Machine-learning estimates for real and hypothetical materials (not simulated directly)

| Crystal | Space group | Theory | Single-crystal elastic constant C12 [GPa] |
|---|---|---|---|
| Ba2Al4Cu4AsSe9 | Imm2 | ML-r2SCAN meta-GGA | 33 |
| K3BiAs6Se12 | P-3 | ML-r2SCAN meta-GGA | 11 |
| Cu4Zn4Sr | I4/mmm | ML-r2SCAN meta-GGA | 39 |
| Ca3 Mn2 O18 Pt4 Sr3 | P-3m1 | ML-r2SCAN meta-GGA | 98 |
| Bi1 I1 Se1 | P3m1 | ML-r2SCAN+rVV10 | 18 |
| Ir4 Mg1 V1 Zn2 | P4/mmm | ML-r2SCAN meta-GGA | 129 |
| Ca1 Cu6 La4 S10 | P1 | ML-r2SCAN meta-GGA | 51 |
| Ag5 Sr1 | Cmce | ML-r2SCAN meta-GGA | 52 |